{"compound": "monoclinic LiGeSe₂", "space_group": "P2/m", "system": "(100)-oriented surface", "method": "ML-r²SCAN+rVV10", "ionization energy [eV]": 4.79}
{"compound": "orthorhombic AgHg₂BiSe₄", "space_group": "Pmn2₁", "system": "(010)-oriented surface", "method": "ML-r²SCAN+rVV10", "ionization energy [eV]": 5.57}
{"compound": "tetragonal Li₅Ca₆Po₂BrO₁₈", "space_group": "P4̄2m", "system": "(101)-oriented surface", "method": "ML-r²SCAN", "ionization energy [eV]": 5.18}
{"compound": "LiCrB2O4F2", "space_group": "C2/c", "system": "(121) surface", "method": "ML-r²SCAN+U", "ionization energy [eV]": 6.66}
{"compound": "trigonal RhSi₂O(PO₄)₃", "space_group": "P321", "system": "(101̄1)-oriented surface", "method": "ML-r²SCAN", "ionization energy [eV]": 7.09}
{"compound": "cubic Li₂TlSb", "space_group": "Fm3̄m", "system": "(111)-oriented surface", "method": "ML-r²SCAN", "ionization energy [eV]": 3.44}
{"compound": "monoclinic CeO(SeO₄)", "space_group": "C2/c", "system": "(101̄)-oriented surface", "method": "ML-r²SCAN", "ionization energy [eV]": 8.15}
{"compound": "monoclinic GaMoO₄", "space_group": "P2₁/c", "system": "(111)-oriented surface", "method": "ML-r²SCAN+U+rVV10", "ionization energy [eV]": 6.28}
{"compound": "rhombohedral LaBrH₂", "space_group": "R3̄m", "system": "(0001)-oriented surface", "method": "ML-r²SCAN+rVV10", "ionization energy [eV]": 6.36}
{"compound": "triclinic Na₃B₇O₁₂", "space_group": "P1̄", "system": "(100)-oriented surface", "method": "ML-r²SCAN", "ionization energy [eV]": 6.21}
{"compound": "monoclinic Na₄In₂Te₅", "space_group": "P2₁/c", "system": "(100)-oriented surface", "method": "ML-r²SCAN+rVV10", "ionization energy [eV]": 4.79}
{"compound": "RuSi", "space_group": "P213", "system": "(100) surface", "method": "ML-r²SCAN", "ionization energy [eV]": 4.74}
{"compound": "cubic Pd(NH₃)Br", "space_group": "I2₁3", "system": "(110)-oriented surface", "method": "ML-r²SCAN+rVV10", "ionization energy [eV]": 5.66}
{"compound": "trigonal Bi₄As₂S₃", "space_group": "P3̄m1", "system": "(101̄0)-oriented surface", "method": "ML-r²SCAN", "ionization energy [eV]": 5.18}
{"compound": "hexagonal YAs", "space_group": "P6₃mc", "system": "(112̄0)-oriented surface", "method": "ML-r²SCAN+rVV10", "ionization energy [eV]": 4.42}
{"compound": "rhombohedral ZnIn₃AsSe₄", "space_group": "R3m", "system": "(101̄0)-oriented surface", "method": "ML-r²SCAN", "ionization energy [eV]": 5.75}